crystal; space group; case; functional; remark; result
YOs2SiC; Cmcm; -; ML-r²SCAN+rVV10; -; bulk modulus 225 GPa
K6Sr2MnFe6O24·12H2O; R-3m; -; ML-r²SCAN+U+rVV10; -; predicted energy band gap 1.7 eV
non-crystalline Ga0.59Al0.41O1.225N0.183; -; -; ML-DFT-r2SCAN; a learned potential made the glass; form. energy -2.4 eV atom⁻¹
Cs2Cd6S7; P42nm; S on Cd's site, in the growth that favours it most; ML-r²SCAN+rVV10 with HSE06 band edges; further charges may be stable; defect formation energy at mid-gap 1.7 eV
Sc3Si5 on 4H-SiC(000-1); -; -; ML-r²SCAN with HSE06 band edges; this method failed a lab check; n-type Schottky barrier height 1.1 eV
Sr3Fe6NO14; P-1; -; ML-DFT-HSE06; -; predicted energy band gap 1.6 eV
Fm-3m SrTe(100) on Fm-3m CaO(100), fit 2; -; -; ML-r²SCAN+rVV10 with HSE06 band edges; -; barrier height for holes going from SrTe to CaO 1.4 eV
Sb12Sn3Sr14; R3; -; ML-DFT-r2SCAN; -; r2SCAN-BTE orientationally averaged lattice thermal conductivity at room temperature in the isotopically pure limit 0.8 W/(m·K)
BiBr6Gd; C2; -; ML-r²SCAN+rVV10; -; G 6 GPa
RuAl(110)/layered boron nitride-type BN(0001); -; -; ML-r²SCAN+rVV10 with HSE06 band edges; -; n-type Schottky barrier height 3.2 eV
Sr4GeN4; P21/c; N on Ge's site, in the growth that favours it most; ML-r²SCAN with HSE06 band edges; further charges may be stable; defect formation energy at mid-gap 2.6 eV
amorphous Sb34Ge56S10; -; -; ML-r²SCAN+rVV10; a learned potential made the glass; Young modulus 51 GPa
non-crystalline 81.3SnO2–9.9Ga2O3–8.8TeO2 (mol%); -; -; ML-r²SCAN+rVV10; a learned potential made the glass; Young modulus 122 GPa
F-43m GaP(110) on Pnnm RuSb2(110); -; -; ML-r²SCAN+rVV10 with HSE06 band edges; -; barrier height for holes going from GaP to RuSb2 -0.2 eV
non-crystalline 27.5B2O3–25.2P2O5–47.3SiO2 (mol%); -; -; ML-r²SCAN with HSE06's shift; "a learned potential made the glass; this method failed a lab check"; predicted Tauc gap 7.7 eV
a-Hf0.5Y0.5O1.5N0.17 in contact with single-layer WS2; -; -; ML-r²SCAN with hybrid band edges; "a learned potential made the glass; this method failed a lab check"; ΔE_c (Hf0.5Y0.5O1.5N0.17 relative to WS2) 2.7 eV